Estimates, from a fitted model

# ML-estimated volume per atom V₀ [Å³]; ML-estimated melting point [K]; ML-estimated thermal conductivity [W m⁻¹ K⁻¹]
KMgBr3 [P63/mmc] | 29.3, 794, 0.82
PbFePO4F | 13.04, 1241, 1.48
KHIF7 | 14.81, 414, 0.60
H7Pb4N5O [P-1] | 14.06, 646, 2.00
Zn2SnSe4 | 25.4, 1222, 2.41
Ca2CoPbN2 | 18.02, 1382, 2.53
Rb2Ag2GeBr4O2 [Cmc21] | 27.8, 697, 0.320
Sr2Ag3P4 | 20.9, 1279, 1.54
BiF6K2Tl | 20.0, 831, 0.66
K2MnFe(CN)6 | 16.45, 813, 2.46
BaMg2Cl2 [P4/nmm] | 27.1, 1104, 17.2
SrNi2FeH8 | 8.43, 885, 3.41
BaPb2 | 36.2, 1138, 1.32
HgCSO3Pd0.04F2.96 | 15.69, 439, 1.01
Fe0.66V0.34O2 [P42/mnm] | 10.55, 1461, 6.3
Y2InGe2 [P4/mbm] | 22.5, 1497, 12.7
La3GaO6 | 15.77, 2190, 2.80
Zn2F2Fe2OS2 | 14.00, 1349, 2.76
Rb9AuC5Br3N | 31.6, 807, 0.69
RbLa2S3 | 28.7, 1887, 16.3
Tl4V6Ni7O24 [Cm] | 12.80, 1401, 2.52
CsEuO2 | 19.74, 1812, 2.56
Cs6Ba4Cu12Se13 | 26.8, 1185, 0.52
Br2C6Cl2O5 | 17.66, 397, 2.11